Predictions of a model fitted to DFT

When Mo3Ge2 in I4/mmm is calculated with ML-r²SCAN, the Im ε_inter at ħω = 1 eV is 36.0.
We ran ML-r²SCAN on Ca2PtGa3 in Cm and found that its Im ε_inter at ħω = 1 eV is 31.8.